# Neural-network predictions for known or invented materials

Formula & Symmetry & Functional & Bulk over shear modulus \\
\hline
TaY5W2 & I4/mmm & ML-r2SCAN & 2.21 \\
ZrSc$_{13}$In$_2$Pt$_6$ & Amm2 & ML-r2SCAN & 2.82 \\
Sc2AgC & R-3m & ML-r2SCAN & 2.20 \\
cesium sulfide (Cs$_2$S) & P31m & ML-r2SCAN+rVV10 & 2.65 \\
zirconyl sulfate (ZrO(SO$_4$)) & P$\bar{1}$ & ML-r2SCAN+U & 1.52 \\
AgGaIn$_4$S$_8$ & P$\bar{4}$2m & ML-r2SCAN & 2.27 \\
MoTa$_2$S$_5$ & Cmcm & ML-r2SCAN+rVV10 & 1.61 \\
Sc2ZnSi & Amm2 & ML-r2SCAN & 1.49 \\
Gd$_5$Sc$_4$AgGe$_2$O$_{18}$ & C2/c & ML-r2SCAN & 2.41 \\
Mg$_{10}$OF$_{19}$ & Amm2 & ML-r2SCAN+U & 2.02 \\
NiSc$_2$O$_4$ & R$\bar{3}$m & ML-r2SCAN+U & 2.96 \\
CaNiGa & P4/mmm & ML-r2SCAN & 1.82 \\
ScPtZn$_3$ & Cmcm & ML-r2SCAN & 3.06 \\
HfOsSb & F-43m & ML-r2SCAN & 2.87 \\
LaMgZn$_2$Ga$_2$ & P$\bar{3}$m1 & ML-r2SCAN & 1.46 \\
Nb$_2$W$_6$Cr$_3$ & P4$_2$/mnm & ML-r2SCAN & 2.30 \\
Sr$_{30}$Sc$_{22}$O$_{13}$ & P3$_1$ & ML-r2SCAN+rVV10 & 1.64 \\
LaOSe & P21/c & ML-r2SCAN & 2.10 \\
Sr$_3$Sb$_5$ & P$\bar{1}$ & ML-r2SCAN & 1.92 \\
Y$_5$AlFeCu$_5$ & Pm & ML-r2SCAN & 3.08 \\
Ni$_2$GaGe$_3$ & P$\bar{1}$ & ML-r2SCAN & 2.09 \\
CaIn$_2$Ga$_2$ & P4/nmm & ML-r2SCAN & 3.36 \\
Ba$_2$Sr$_4$Ga$_3$P$_2$Pd$_{14}$ & R$\bar{3}$m & ML-r2SCAN & 2.86 \\
LaCoGe$_3$ & I4mm & ML-r2SCAN & 1.76 \\
PrSc2Si3Ni4Au & Pm & ML-r2SCAN & 2.12 \\
Pt$_2$InPd & P4/mmm & ML-r2SCAN & 3.36 \\
nickel selenite (NiSeO$_3$) & Cm & ML-r2SCAN & 1.98 \\
CaB$_2$S$_4$ & P2$_1$/c & ML-r2SCAN & 1.83 \\
Ca3Tb2In7SiIr6 & P-6 & ML-r2SCAN & 3.14 \\
V$_{14}$Pd$_{15}$S$_{42}$ & P2$_1$/c & ML-r2SCAN & 2.39 \\
Mg$_4$Mn$_2$OF$_{13}$ & P4$_2$/mcm & ML-r2SCAN+U & 2.07 \\
Hf5Sn3I & P63/mcm & ML-r2SCAN & 1.80 \\